ML-DFT-r2SCAN predicts that a neutral chromium-site vacancy in monoclinic CrAu2LuS4 (space group C2/c, monoclinic) (Cr-rich regime) has a formation energy of 4.95 eV. ML-DFT-r2SCAN gives a neutral Mg vacancy in MgVP2O7 (space group C2/c) (Mg-rich) a formation energy of 3.93 eV. ML-r2SCAN+rVV10 gives a neutral tellurium-site vacancy in monoclinic KCsTe5 (space group Cm, monoclinic) (Te-rich regime) a formation energy of 0.56 eV. ML-DFT-r2SCAN predicts that a neutral Rh vacancy in Rh2Zn11 (space group I-43m) (Rh-rich) has a formation energy of 1.92 eV. ML-DFT-r2SCAN gives a neutral arsenic-site vacancy in rhombohedral Hf2CAs (space group R3m, rhombohedral) (As-rich regime) a formation energy of 2.69 eV. ML-DFT-r2SCAN predicts that a neutral oxygen-site vacancy in monoclinic Cu3As2O8 (space group P21/c, monoclinic) (O-rich regime) has a formation energy of 2.10 eV. ML-DFT-r2SCAN gives a neutral tellurium-site vacancy in orthorhombic CuBaTe2O7 (space group Ama2, orthorhombic) (Te-rich regime) a formation energy of 5.52 eV. ML-DFT-r2SCAN predicts that a neutral antimony-site vacancy in monoclinic La3SrSbSe4 (space group P2/m, monoclinic) (Sb-rich regime) has a formation energy of 2.98 eV. ML-DFT-r2SCAN gives a neutral oxygen-site vacancy in triclinic In2Lu2P2O11 (space group P-1, triclinic) (O-rich regime) a formation energy of 4.56 eV. ML-DFT-r2SCAN gives a neutral thallium-site vacancy in tetragonal Zn2AgTlSe4 (space group I-42m, tetragonal) (Tl-rich regime) a formation energy of 2.88 eV. ML-DFT-r2SCAN predicts that a neutral selenium-site vacancy in orthorhombic V2Mg3Se8 (space group Cmce, orthorhombic) (Se-rich regime) has a formation energy of 1.95 eV. ML-DFT-r2SCAN gives a neutral nitrogen-site vacancy in triclinic C7H13CoN12 (space group P-1, triclinic) (N-rich regime) a formation energy of 0.64 eV. ML-r2SCAN+U gives a neutral oxygen-site vacancy in orthorhombic BeLaO3 (space group Pnma, orthorhombic) (O-rich regime) a formation energy of -0.42 eV. ML-DFT-r2SCAN gives a neutral molybdenum-site vacancy in tetragonal Mo5GeB2 (space group I4/mcm, tetragonal) (Mo-rich regime) a formation energy of 1.34 eV. ML-DFT-r2SCAN predicts that a neutral Ni vacancy in NiAlSi (space group Ima2) (Ni-rich) has a formation energy of 1.75 eV. ML-DFT-r2SCAN predicts that a neutral indium-site vacancy in cubic InSrSi (space group P213, cubic) (In-rich regime) has a formation energy of 0.70 eV. ML-r2SCAN+rVV10 predicts that a neutral Cu vacancy in Cu8Ge (space group Cmcm) (Cu-rich) has a formation energy of 0.67 eV. ML-DFT-r2SCAN gives a neutral oxygen-site vacancy in tetragonal SnSr2O4 (space group I4/mmm, tetragonal) (O-rich regime) a formation energy of 4.62 eV. ML-DFT-r2SCAN gives a neutral nickel-site vacancy in triclinic AgNi12Cu7Te2S14 (space group P-1, triclinic) (Ni-rich regime) a formation energy of 0.67 eV. ML-r2SCAN+rVV10 predicts that a neutral copper-site vacancy in orthorhombic SnCu2Se2S (space group Cmc21, orthorhombic) (Cu-rich regime) has a formation energy of 0.38 eV. ML-r2SCAN+rVV10 gives a neutral Cl vacancy in LiPbCl3 (space group Cmcm) (Cl-rich) a formation energy of 3.71 eV. ML-DFT-HSE06 predicts that a neutral S vacancy in Zn2Be11S12 (space group I-4m2) (S-rich) has a formation energy of 3.82 eV. ML-DFT-r2SCAN gives a neutral arsenic-site vacancy in rhombohedral CuZr2As3O12 (space group R-3c, rhombohedral) (As-rich regime) a formation energy of 5.05 eV. ML-DFT-r2SCAN predicts that a neutral zirconium-site vacancy in tetragonal TaZrAs (space group I4/mmm, tetragonal) (Zr-rich regime) has a formation energy of 2.75 eV. ML-DFT-r2SCAN gives a neutral zirconium-site vacancy in trigonal Ni4Zr8B19 (space group P-3m1, trigonal) (Zr-rich regime) a formation energy of 4.79 eV. ML-DFT-r2SCAN gives a neutral sulfur-site vacancy in monoclinic Ag2SbSiTe2S2 (space group C2, monoclinic) (S-rich regime) a formation energy of 1.80 eV. ML-r2SCAN+rVV10 predicts that a neutral selenium-site vacancy in rhombohedral Bi4Te5Se (space group R-3m, rhombohedral) (Se-rich regime) has a formation energy of 2.27 eV. ML-r2SCAN+rVV10 predicts that a neutral germanium-site vacancy in monoclinic Ca5GeP2 (space group P21/c, monoclinic) (Ge-rich regime) has a formation energy of 2.97 eV. ML-DFT-r2SCAN gives a neutral hydrogen-site vacancy in triclinic C6H7IN2S (space group P-1, triclinic) (H-rich regime) a formation energy of 1.88 eV. ML-r2SCAN+U predicts that a neutral F vacancy in Rb2VCl4F2 (space group C2/m) (F-rich) has a formation energy of 4.06 eV. ML-DFT-r2SCAN gives a neutral Si vacancy in Si2H2Se3 (space group P61) (Si-rich) a formation energy of 1.73 eV. ML-DFT-r2SCAN gives a neutral boron-site vacancy in orthorhombic SrB2S6 (space group Cmce, orthorhombic) (B-rich regime) a formation energy of 2.97 eV.